| crystal | symmetry | system | theory | remark | result |
|---|---|---|---|---|---|
| amorphous Ti₂₂.₈Si₈.₃Pb₃.₄O₆₅.₅ | - | - | ML-r²SCAN with HSE06's shift | a learned potential made the glass; this method failed a lab check | estimated E_Tauc 4.05 eV |
| amorphous Al59As34Ti7 oxide | - | - | ML-r2SCAN | a learned potential made the glass | estimated electronic band gap taking tail states into account 3.37 eV |
| amorphous Co71Si19Ni10 | - | - | ML-r2SCAN | a learned potential made the glass | density (d) 8.06 g/cm3 |
| cubic Li₃AsO₃ | P2₁3 | - | ML-r²SCAN+rVV10 | - | bulk modulus 45.2 GPa |
| GaAs₀.₅Sb₀.₅/Al₀.₅Ga₀.₅As₀.₃₁₂₅Sb₀.₆₈₇₅ on a (001) GaAs substrate | - | - | ML-HSE06 with spin–orbit coupling | this method failed a lab check | band offset CBM(second layer) − CBM(first layer) -0.02 eV |
| triclinic Cu₃ZnV₄O₁₄ | P1 | - | ML-r²SCAN+U | without LO-TO splitting | highest phonon wavenumber at q = 0 (without LO–TO splitting) 990 1/cm |
| interface between Rh₂Ge and H-terminated diamond(001) | - | - | ML-r2SCAN | - | interfacial energy per unit area (γ_int) 1.60 J m⁻² |
| Sc2C | P-31m | (20-21) surface | ML-r2SCAN | - | work function Φ 3.01 eV |
| rhombohedral Ti₅Os₄ | R-3 | - | ML-r²SCAN, quasi-harmonic to first order | - | mean linear thermal expansion coefficient at 300 K from r2SCAN 6.1 ppm/°C |
| Ti2Ga3 on diamond(001) | - | - | ML-r2SCAN | - | interfacial energy per unit area (γ_int) 3.58 J m⁻² |
| orthorhombic RbW₂O₅(PO₄) | P2₁2₁2₁ | - | ML-r2SCAN | - | formation enthalpy -2.38 eV per atom |
| tetragonal FrNaSe | P4/nmm | - | ML-HSE06 | - | estimated band gap Eg 2.69 eV |
| Ta4OTe9I4 | C2/c | O vacancy | ML-HSE06 | further charges may be stable | E(0/-1) - E_VBM 0.88 eV |
| largely disordered Y/ZrO₂ gate stack, with 4.5 O/nm² at the interface | - | - | ML-r2SCAN | a learned potential made the glass | work of separation W_sep without relaxation 5.05 J m⁻² |
| amorphous Al₂₈.₈Ti₄.₂Ge₃.₈La₁.₅O₆₁.₆ | - | - | ML-r²SCAN+rVV10 | a learned potential made the glass | density (d) 3.62 g/cm3 |
| hexagonal TiCr₆Pt₆ | P6/mmm | - | ML-r2SCAN | - | bulk modulus 175 GPa |
| rock salt AlN | - | (1 1 0) surface plane | ML-r2SCAN | - | ionization potential (IP) 5.07 eV |
| hexagonal Ca₃Au₄In₄ | P-6m2 | interchange of one Au atom and one In atom, charge: 0 | ML-r2SCAN | - | formation energy of a close antisite pair 0.35 eV |
| P63/mmc Be(0001) on R-3m CdCN2(01-12) | - | - | ML-r²SCAN+rVV10 with HSE06 band edges | this method failed a lab check | Schottky barrier Φn 1.93 eV |
| orthorhombic Al₂MoS₅ | Pnna | - | ML-r2SCAN | - | estimated band gap Eg 0.54 eV |
| orthorhombic ScMnSi₂ | Cmcm | - | ML-r2SCAN | - | formation enthalpy -0.54 eV per atom |
| interface between Y₂In and GaAs(110) | - | - | ML-r²SCAN with HSE06 band edges | this method failed a lab check | Schottky barrier Φn 0.46 eV |
| hexagonal Ta₃VS₆ | P6₃22 | (10-10) surface plane | ML-r²SCAN+rVV10 | - | work function Φ 4.34 eV |
| SrScSbPtO8 | P-1 | - | ML-r2SCAN | - | formation enthalpy -1.94 eV per atom |